formula & symmetry & theory & result \\
\hline
V$_{3}$Bi$_{3}$S$_{6}$O$_{22}$ & R3 & ML-r²SCAN+U & d ln μ/d ln V of the magnetic moment μ 0.04 \\
BaIr$_{2}$In$_{2}$ & C2/c & ML-DFT (r2SCAN) & reflectance at a wavelength of 633 nm 49.1 % \\